Co5Ga3Ge2 in Cmcm, no. 63 | ML-DFT (r2SCAN) | width of the hyperbolic region: 0.00 eV
Ta3P5Rh4 in C2/c | ML-DFT (r2SCAN) | width of the hyperbolic region: 0.00 eV
KMgAg in Pnma, no. 62 | ML-DFT (r2SCAN) | width of the hyperbolic region: 0.00 eV
CsBC8 in P6_3/mmc, no. 194 | ML-DFT (r2SCAN) | width of the hyperbolic region: 0.75 eV
HfCu2Ga2 in Pmmn, no. 59 | ML-DFT (r2SCAN) | width of the hyperbolic region: 0.00 eV
Sr3Al2Si3 in Cmcm, no. 63 | ML-DFT (r2SCAN) | width of the hyperbolic region: 0.00 eV
Sc8SiGe3Se4 in R-3m, no. 166 | ML-DFT (r2SCAN) | width of the hyperbolic region: 0.00 eV
La3Zn15In5Au2 in Ccce | ML-DFT (r2SCAN) | width of the hyperbolic region: 0.00 eV
Nb14FeTc5Ir7Rh9 in P4/mmm | ML-DFT (r2SCAN) | width of the hyperbolic region: 0.00 eV
TaZnAl4 in Pmmm | ML-DFT (r2SCAN) | width of the hyperbolic region: 0.00 eV
Rh2TiGa in Pmmn, no. 59 | ML-DFT (r2SCAN) | width of the hyperbolic region: 0.01 eV
La2YScSi7 in C2 | ML-DFT (r2SCAN) | width of the hyperbolic region: 0.00 eV
Ca5Al5Sn in P-6m2, no. 187 | ML-DFT (r2SCAN) | width of the hyperbolic region: 0.00 eV
Al2PtTe in R-3m, no. 166 | ML-r2SCAN+rVV10 | width of the hyperbolic region: 0.01 eV
La20Co6Ag6Ir3 in P21/c | ML-DFT (r2SCAN) | width of the hyperbolic region: 0.00 eV
La2Fe5Si3 in Ibam, no. 72 | ML-DFT (r2SCAN) | width of the hyperbolic region: 0.00 eV